Surrogate-model predictions

We ran ML-predicted r2SCAN+rVV10 on Ni(001) on top of Ni2B(101) (CuAl2 type) (remark: this method has passed no lab check, and failed one on pairs that react) and found that its work of separation is 4.69 J/m².
When P63mc GaN(10-10) on P212121 ZnO2H2(001) is calculated with ML-predicted r2SCAN+rVV10, the work of separation is 1.91 J/m².
We ran ML-predicted r2SCAN+rVV10 on hexagonal MoSe2(0001) with a hcp Os(0001) overlayer (remark: this method failed a lab check: work of separation) and found that its work of separation is 1.22 J/m².
When cubic CsBr(100) with a NaCl-type NdS(100) overlayer is calculated with ML-predicted r2SCAN+rVV10 (remark: this method failed a lab check: work of separation), the work of separation is 0.26 J/m².